# Surrogate-model predictions for real and hypothetical materials (not calculations)

ML-r²SCAN run on CaHfMg15GeAu2 in P3m1 finished: imaginary part of the interband dielectric function at 0.5 eV = 109